Learned estimates of DFT results for materials that may not exist (not calculations):

Task: estimate the ML-HSE06 result for the (0001) facet of Pr2O2Te (praseodymium oxytelluride) in P-3m1, No. 164 (from the bulk band edges) (remark: 4f levels left out).
Answer: ionization energy 4.21 eV

Q: What does ML-HSE06 give for the (01-15) surface of KRhO2 in R-3m (from the bulk band edges)?
A: The ionization energy is 3.94 eV.

Task: estimate the ML-HSE06 result for the (01-18) facet of BaBi2O4 in R-3m, No. 166 (from the bulk band edges).
Answer: ionization energy 5.24 eV

Task: estimate the ML-HSE06 result for the (20-21) facet of Na6WP4 in P63mc, No. 186 (from the bulk band edges).
Answer: ionization energy 3.25 eV

Task: estimate the ML-r²SCAN+rVV10 result for the (010) surface of MgHg2Te3 in Cmc21 (from the bulk band edges).
Answer: ionization energy 5.46 eV

Q: What does ML-HSE06 give for the (011) facet of Na3Ba2SrBiSb2 in P21, No. 4 (from the bulk band edges)?
A: The ionization energy is 3.10 eV.

Q: What does ML-r²SCAN give for the (10-11) facet of DyCdSbO in R-3m, No. 166 (from the bulk band edges) (remark: 4f levels left out)?
A: The ionization energy is 3.63 eV.

Task: estimate the ML-HSE06 result for the (100) facet of SrY2Al2S7 in P-1, No. 2 (from the bulk band edges).
Answer: ionization energy 6.17 eV

Task: estimate the ML-r²SCAN+rVV10 result for the (001) surface of Zn2OS in I-42d (from the bulk band edges).
Answer: ionization energy 5.71 eV

Task: estimate the ML-HSE06 result for the (110) facet of Ca3TiO5 in P-1, No. 2 (from the bulk band edges).
Answer: ionization energy 5.55 eV

Q: What does ML-r²SCAN give for the (010) surface of Zn2AlO2N in Cmc21 (from the bulk band edges)?
A: The ionization energy is 6.30 eV.

Q: What does ML-HSE06 give for the (11-20) facet of ScGaO3 in R-3c, No. 167 (from the bulk band edges)?
A: The ionization energy is 8.22 eV.

Task: estimate the ML-r²SCAN+rVV10 result for the (001) facet of Cs4Li2BiSbBr12 in C2/m, No. 12 (from the bulk band edges).
Answer: ionization energy 5.83 eV

Task: estimate the ML-r²SCAN result for the (101) facet of ScCu2O4 in I41/a, No. 88 (from the bulk band edges).
Answer: ionization energy 5.88 eV

Q: What does ML-HSE06 give for the (0001) facet of SrGeTeO6 in P312, No. 149 (from the bulk band edges)?
A: The ionization energy is 5.53 eV.

Task: estimate the ML-r²SCAN+rVV10 result for the (112) facet of C26H34N4O10 in P-1, No. 2 (from the bulk band edges).
Answer: ionization energy 5.85 eV

Q: What does ML-HSE06 give for the (211) facet of SnNb2O6 (tin niobate) in P42/mnm, No. 136 (from the bulk band edges)?
A: The ionization energy is 6.02 eV.

Task: estimate the ML-HSE06 result for the (103) surface of BiSc3S6 in P21/m (from the bulk band edges).
Answer: ionization energy 6.27 eV

Task: estimate the ML-r²SCAN+rVV10 result for the (111) facet of SrGa2SeS3 in Fddd, No. 70 (from the bulk band edges).
Answer: ionization energy 6.21 eV

Task: estimate the ML-HSE06 result for the (010) surface of C14H12N2NiO4 in P21/c (from the bulk band edges).
Answer: ionization energy 5.99 eV

Task: estimate the ML-HSE06 result for the (101) surface of Ba3Fe2O6 in I4/mmm (from the bulk band edges).
Answer: ionization energy 4.88 eV

Q: What does ML-r²SCAN give for the (100) facet of GdAsO4 (gadolinium arsenate) in I41/amd, No. 141 (from the bulk band edges)?
A: The ionization energy is 8.20 eV.

Task: estimate the ML-r²SCAN result for the (100) surface of Ru2Te2SeS in P21 (from the bulk band edges).
Answer: ionization energy 5.14 eV

Q: What does ML-HSE06 give for the (111) facet of CoGeF6 in Fm-3m, No. 225 (from the bulk band edges)?
A: The ionization energy is 9.38 eV.